Surrogate-model predictions

A pair made of phosphorus on the oxygen site and an oxygen vacancy in ordered Hf0.5Zr0.5O2 (Pc, No. 7) (long-range-ordered alloy) was studied in ML-predicted HSE06, where its binding energy of the complex (positive means attraction) for P_O••••• + V_O•• → (P_O-V_O)••••••• equals -0.47 eV.
A pair made of silver on the hafnium site and scandium on the hafnium site in m-HfO2 was studied in ML-HSE06, where its binding energy of the complex (positive means attraction) for Ag_Hf′ + Sc_Hf′ → (Ag_Hf-Sc_Hf)′′ equals 0.13 eV.
Within ML-HSE06, a pair made of interstitial nickel and interstitial oxygen in diamond cubic Si is found to have a binding energy of the complex (positive means attraction) for neutral pair from neutral constituents of 0.36 eV.
A pair made of interstitial beryllium and interstitial fluorine in monoclinic ZrO2 (P21/c, No. 14) was studied in surrogate HSE06, where its binding energy of the complex (positive means attraction) for Be_i•• + F_i× → (Be_i-F_i)•• equals 0.3 eV.
A pair made of germanium on the gallium site and molybdenum on the gallium site in hexagonal GaN was studied in estimated HSE06, where its binding energy of the complex (positive means attraction) for Ge_Ga• + Mo_Ga• → (Ge_Ga-Mo_Ga)•• equals -0.39 eV.
Within estimated HSE06, a pair made of hafnium on the gallium site and interstitial sodium in monoclinic Ga2O3 is found to have a binding energy of the complex (positive means attraction) for Fermi level in the middle of the gap of -0.34 eV.
A pair made of fluorine on the oxygen site and scandium on the silicon site in alpha-quartz SiO2 was studied in ML-estimated HSE06, where its binding energy of the complex (positive means attraction) for neutral pair from neutral constituents equals 6.53 eV.
Within ML-predicted HSE06, As on Ga's site next to Sn on Ga's site in zinc-blende GaAs (F-43m) is found to have a binding energy of the complex (positive means attraction) for As_Ga• + Sn_Ga• → (As_Ga-Sn_Ga)•• of -0.25 eV.
A pair made of strontium on the molybdenum site and a molybdenum vacancy in 2H-MoS2 (P63/mmc, No. 194) was studied in ML-predicted HSE06, where its binding energy of the complex (positive means attraction) for Sr_Mo′′ + V_Mo′ → (Sr_Mo-V_Mo)′′′ equals 1.18 eV.
As on N's site next to interstitial Ni in BN (F-43m) was studied in ML-HSE06, where its binding energy of the complex (positive means attraction) for As_N× + Ni_i•• → (As_N-Ni_i)•• equals 0.57 eV.
Mn on Ge's site next to a vacancy of Ge in diamond-cubic Ge (Fd-3m) was studied in surrogate HSE06, where its binding energy of the complex (positive means attraction) for Fermi level at the valence band maximum equals 1.4 eV.
Within ML-predicted HSE06, a pair made of tin on the aluminum site and an aluminum vacancy in alpha-Al2O3 is found to have a binding energy of the complex (positive means attraction) for Fermi level at the conduction band minimum of -0.5 eV.